Formula	Symmetry	Functional	Conduction spin splitting coefficient α [eV Å]
orthorhombic CsZnPH₄Br₄	Pnma, orthorhombic	ML-r2SCAN + SOC	0.0000
orthorhombic AgScSnOS₂	Cmcm, orthorhombic	ML-r2SCAN + SOC	0.0000
triclinic ordered K₁.₅Na₁.₅As	P1, triclinic	ML-r2SCAN + SOC	0.0858
NaLu5O8	C2/m	ML-r2SCAN + SOC	0.0000
monoclinic ordered LiIn₂GeSe₀.₅S₄.₅	C2, monoclinic	ML-r2SCAN + SOC	0.0793
AcInCrN4	P21/m	ML-r2SCAN + SOC	0.0000
Cd2InBr3Cl2	P1	ML-r2SCAN + SOC	0.1440
monoclinic C₈H₆N₂In₆	P2₁/c, monoclinic	ML-r2SCAN + SOC	0.0000
triclinic Rb₄CdGe₂O₇	P1̄, triclinic	ML-r2SCAN + SOC	0.0000
triclinic C₁₀H₆Cl₄CuF₂N₂	P1̄, triclinic	ML-r2SCAN + SOC	0.0000
trigonal YIn₃O₆	P31m, trigonal	ML-r2SCAN + SOC	0.0560
hexagonal Ca₃Te₂O₉	P6₃/mmc, hexagonal	ML-r2SCAN + SOC	0.0000
Ca7MgGe16O40	Cmce	ML-r2SCAN + SOC	0.0000
InNa2AsS3	P-1	ML-r2SCAN + SOC	0.0000
hexagonal RaGa(BO₃)F₂	P6₃/m, hexagonal	ML-r2SCAN + SOC	0.0000
triclinic Si₃₉C₄₁	P1, triclinic	ML-r2SCAN + SOC	0.0179
trigonal ordered Cs₀.₅Li₀.₅BCl₄	P3̄, trigonal	ML-r2SCAN + SOC	0.0000
monoclinic Sc₃AsP₄SO₁₂	P2₁/c, monoclinic	ML-r2SCAN + SOC	0.0000
triclinic C₃₈H₁₈O₁₂S₂	P1̄, triclinic	ML-r2SCAN + SOC	0.0000
monoclinic C₄H₁₀F₂N₆O₄Zn	P2₁/c, monoclinic	ML-r2SCAN + SOC	0.0000
monoclinic Mg₃Sn₂Ge₄P₆O₃₀	Cc, monoclinic	ML-r2SCAN + SOC	0.0334
triclinic Ge₁₂H₁₇N₃O₇	P1̄, triclinic	ML-r2SCAN + SOC	0.0000
triclinic C₁₁H₁₄OTe	P1̄, triclinic	ML-r2SCAN + SOC	0.0000
orthorhombic C₁₄H₈N₄Te₆	Pnma, orthorhombic	ML-r2SCAN + SOC	0.0000